Calculated results with some random noise added

Ga on Si's site next to interstitial O in 4H-SiC in P63mc was studied in approximate HSE, where its transition level above valence band (-1/-3) equals 2.79 eV.

Within approximate HSE, La replacing Zr complexed with La replacing Zr in hafnium zirconate (HfZrO<sub>4</sub>) in Pc (an ordered alloy) (remark: La_Zr–La_Zr(+1) has rearranged away from the named sites; the host may rearrange around La_Zr–La_Zr(+1); a lower state of La_Zr–La_Zr(+1) may be missing; La_Zr–La_Zr(0) has rearranged away from the named sites; the host may rearrange around La_Zr–La_Zr(0)) is found to have a transition level above valence band (+1/0) of 0.93 eV.

Within approximate HSE, As on N's site in wurtzite AlN in P63mc (remark: As_N can rearrange into a lower defect) is found to have a transition level above valence band (+1/0) of 0.85 eV.

An O vacancy complexed with a H interstitial defect in zircon (ZrSiO<sub>4</sub>) was studied in approximate HSE (remark: the atom fills the vacancy), where its transition level above valence band (+3/+1) equals 2.5 eV.